Values estimated by a neural network for possibly hypothetical materials (not simulated directly):

When the Td-MoTe2/Bi2Se3 monolayer contact is calculated with ML-r²SCAN+rVV10 with HSE06 band edges (remark: this method failed a lab check), the electron barrier is -0.5 eV.

We ran ML-r2SCAN meta-GGA on Ti and Mo on each other's sites in TiMoC2 (R3m) (charge: 0) and found that its energy to exchange two nearby atoms is 0.3 eV.

When a LaCu2/In2AsP(110) Schottky junction is calculated with ML-r2SCAN meta-GGA, the interface energy is -1.3 J/m².

When ZrCuO3 (R3m) is calculated with ML-r²SCANh, the electronic permittivity is 4.9.

We ran ML-r2SCAN meta-GGA on a film of largely disordered Ni3Sc on a-HfO2 (remark: a learned potential made the glass) and found that its unrelaxed work of separation is 3.7 J/m².

We ran ML-r²SCAN+rVV10 on the V2PtSe7 homobilayer (remark: this method failed a lab check) and found that its work of separation is 0.34 J/m².

We ran ML-r2SCAN meta-GGA on a ZrCr2/Ga2AsP(110) Schottky junction and found that its interface energy is -0.1 J/m².

When the In0.75Ga0.25As0.25P0.75/ZnSe1−xTex (x = 0.5) interface, strained to In0.375Al0.625As (001) is calculated with ML-HSE06 + spin-orbit coupling (remark: this method failed a lab check), the hole barrier from the first layer into the second is 0.0 eV.

When ScNi on ZnTe(001) is calculated with ML-r²SCAN with HSE06 band edges (remark: this method failed a lab check), the electron barrier is 0.9 eV.

When Ta5TiZn6B2 (R3m) is calculated with ML-r2SCAN meta-GGA, the estimated band gap is 0.0 eV.

We ran ML-r2SCAN meta-GGA on La2Ge3C3O2 (P4/nmm) and found that its formation energy is -1.1 eV/atom.

When the (221) face of cubic double perovskite Sr2GaSbO6 is calculated with ML-r2SCAN meta-GGA, the surface energy is 1.5 J/m2.

When TaNb6Pt (Amm2) is calculated with ML-r2SCAN meta-GGA, the formation energy is -0.2 eV/atom.

When TiNi3Au2 (Cmmm) is calculated with ML-r2SCAN meta-GGA, the estimated band gap is 0.0 eV.

We ran ML-RPBE on the (112) face of Sr3Ag3In8 (P4/mmm) and found that its adsorption energy of S by RPBE is -1.3 eV.

We ran ML-r²SCAN+rVV10 on FeNi3(111) grown on BiTaO4(010) (remark: this method failed a lab check) and found that its work of separation is 0.8 J/m².

When the (114) face of Na5Mn6O12 (P-1) is calculated with ML-r²SCAN+U+rVV10, the surface energy is 0.9 J/m2.

When Ag4SnSe4S2 (P-1) is calculated with ML-HSE06 hybrid DFT, the electronic permittivity is 9.

We ran ML-r²SCAN+rVV10 with HSE06 band edges on a Sr3BiN(100)/MgIn2S4(100) heterostructure and found that its valence offset (film less substrate) is 2.4 eV.

We ran ML-r2SCAN meta-GGA on amorphous As46Ti41Y13 oxynitride with 23% N (remark: a learned potential made the glass) and found that its estimated gap with tail states is 2.2 eV.

When Ca2PF (P3m1) is calculated with ML-HSE06 hybrid DFT, the estimated band gap is 2.2 eV.

When Cs3LiMn2Br9 (P-3m1) is calculated with ML-HSE06 hybrid DFT, the estimated band gap is 0.0 eV.

We ran ML-r²SCAN with HSE06 band edges on TiGa3 on Ge(111) (remark: this method failed a lab check) and found that its electron barrier is 0.6 eV.

When Sc7Co21Ni8P15 (R-3m) is calculated with ML-r2SCAN meta-GGA, the estimated band gap is 0.0 eV.